# Properties predicted by machine learning for materials that may not exist (not calculations)

Mg2GeSe3 (Imm2) by ML-GW (G₀W₀@r²SCAN) -> predicted band gap 1.78 eV
stack of two Sb4Te3Se3 monolayers by ML-r²SCAN+rVV10 (remark: this method failed a lab check) -> work of separation 0.310 J/m²
MoSi2O7 (Ima2) by ML-r²SCAN+U -> mean linear thermal expansion at 300 K 10.2 ppm/K
disulfur dichloride (Aea2), (100)-oriented surface by ML-r²SCAN+rVV10 -> surface energy 0.11 J/m²
Cd3Bi2P4 (P31m) by ML-r²SCAN+rVV10 -> formation energy -0.03 eV per atom
RbPO2(IO3)2 (P2_12_12_1), at 300 K by ML-DFT-r2SCAN -> isotopically pure lattice thermal conductivity 0.80 W/(m K)
junction between InxGa1−xAs (x = 0.125) and In0.3125Al0.1875Ga0.5P, (110) orientation, at the in-plane lattice constant of GaAs by ML-HSE06 + spin-orbit coupling (remark: this method failed a lab check) -> electron barrier from the first layer into the second 0.41 eV
amorphous Hf74Mg16Zr10 oxynitride with 35% N by ML-r²SCAN+rVV10 (remark: a learned potential made the glass) -> density 8.71 g/cm³
monolayer MoTe2 on Hf(0001) by ML-r²SCAN+rVV10 with HSE06 band edges (remark: this method failed a lab check) -> electron barrier 0.61 eV
glassy Si14As55Te31 by ML-r²SCAN+D3 (remark: a learned potential made the glass) -> predicted gap without tail states 1.22 eV
palladium sulfite (P2_1/m) by ML-vdW-DF3-opt2 -> formation energy -0.93 eV per atom
cubic double perovskite Sr2MnTeO6 by ML-GW (G₀W₀@r²SCAN) -> predicted band gap 2.54 eV
Tl6IO12 (R-3), neutral O vacancy, O-rich by ML-DFT-r2SCAN -> formation energy 0.52 eV
stack of two BiRuSe4 monolayers by ML-r²SCAN+rVV10 (remark: this method failed a lab check) -> work of separation 0.452 J/m²
crystalline Zr3AlC4 on amorphous Al2O3 with 2 O/nm² between them by ML-DFT-r2SCAN (remark: a learned potential made the glass) -> unrelaxed work of separation 3.01 J/m²
MgZrSiF2 (P3m1), (0001)-oriented surface by ML-DFT-r2SCAN -> ionization potential 3.75 eV